Machine-learning estimates

We ran ML-DFT (r2SCAN) on orthorhombic Fe$_{8}$CuNi$_{3}$Mo$_{12}$O$_{4}$ (#25) and found that its modulus of rigidity (G) is 98 GPa. When RbK2PdF5 (P4/mbm, no. 127) is calculated with ML-DFT (r2SCAN), the modulus of rigidity (G) is 15.5 GPa. We ran ML-DFT (r2SCAN) on Nb3Ti2Ru (Cmmm) and found that its modulus of rigidity (G) is 54 GPa. We ran ML-DFT (r2SCAN) on rhombohedral U$_{3}$Ni$_{6}$AgSn$_{6}$Au$_{2}$ (#160) and found that its modulus of rigidity (G) is 39.9 GPa. We ran ML-DFT (r2SCAN) on Nb8FeRh23 (P4/mmm) and found that its modulus of rigidity (G) is 149 GPa. We ran ML-r2SCAN+rVV10 on monoclinic AuGa$_{15}$Bi$_{8}$P$_{8}$ (#5) and found that its modulus of rigidity (G) is 30.2 GPa. When monoclinic CsNaPaS$_{3}$ (#11) is calculated with ML-DFT (r2SCAN), the modulus of rigidity (G) is 14.1 GPa. When ScCoTiRh (Pmmm) is calculated with ML-DFT (r2SCAN), the modulus of rigidity (G) is 72 GPa. We ran ML-r2SCAN+rVV10 on monoclinic YInSe$_{3}$ (#12) and found that its modulus of rigidity (G) is 18.3 GPa. When orthorhombic La$_{3}$In$_{11}$ (#71) is calculated with ML-DFT (r2SCAN), the modulus of rigidity (G) is 21.4 GPa. When orthorhombic Ca$_{2}$Mg$_{3}$Ga$_{4}$ (#64) is calculated with ML-DFT (r2SCAN), the modulus of rigidity (G) is 29.3 GPa. When La4MgMn3O12 (P-1) is calculated with ML-r2SCAN+U, the modulus of rigidity (G) is 77 GPa. When orthorhombic Ba$_{6}$Al$_{2}$TeO$_{12}$ (#69) is calculated with ML-r2SCAN+rVV10, the modulus of rigidity (G) is 49 GPa. When cubic Mg$_{3}$VSe$_{4}$ (#221) is calculated with ML-r2SCAN+rVV10, the modulus of rigidity (G) is 52 GPa. We ran ML-DFT (r2SCAN) on monoclinic Ba$_{2}$AlO$_{3}$Br (#11) and found that its modulus of rigidity (G) is 23.5 GPa. When rhombohedral Ba$_{3}$Al$_{4}$O$_{9}$ (#155) is calculated with ML-DFT (r2SCAN), the modulus of rigidity (G) is 38.9 GPa. We ran ML-DFT (r2SCAN) on orthorhombic Ta$_{3}$B$_{4}$ (#71) and found that its modulus of rigidity (G) is 229 GPa. We ran ML-DFT (r2SCAN) on tetragonal ordered Hf$_{0.5}$Ti$_{0.5}$Tl (#139) and found that its modulus of rigidity (G) is 43.9 GPa. When monoclinic SrPrPt$_{2}$ (#11) is calculated with ML-DFT (r2SCAN), the modulus of rigidity (G) is 28.8 GPa. We ran ML-r2SCAN+rVV10 on orthorhombic NaLiVPo$_{2}$Sb (#24) and found that its modulus of rigidity (G) is 9.5 GPa. We ran ML-DFT (r2SCAN) on Ni5CuZn6 (Cmmm) and found that its modulus of rigidity (G) is 65 GPa. When In7Ga21Bi4 (I4/mmm) is calculated with ML-DFT (r2SCAN), the modulus of rigidity (G) is 12.0 GPa. We ran ML-DFT (r2SCAN) on cubic Mn$_{2}$CoH$_{6}$ (#225) and found that its modulus of rigidity (G) is 67 GPa. We ran ML-r2SCAN+U on monoclinic Sr$_{6}$Y$_{3}$Al$_{8}$MnO$_{22}$ (#10) and found that its modulus of rigidity (G) is 77 GPa.